A fitted model's guesses for possibly hypothetical materials:

compound  symmetry  functional  result
Rb5Li2BAs8  Cm  ML-r2SCAN+rVV10  electron mass (along c) 0.97 m_e
cesium manganese antimonide CsMnSb  P4/nmm  ML-r2SCAN+rVV10  widest phonon gap 13 cm-1